# ML estimates for materials that may not exist (not simulated directly)

NaBa₂GaCl₆ [R3]; ML-hybrid DFT (HSE06); predicted E_g^dir (with SOC) 4.91 eV
LaSbO4 [I41/a]; ML-hybrid DFT (HSE06); predicted E_g^dir (with SOC) 4.63 eV